Machine-learning estimates, not calculations

cubic VN(100)/rhombohedral Pt3Te4(0001) interface by surrogate r2SCAN+rVV10 → ideal work of separation 0.8 J/m²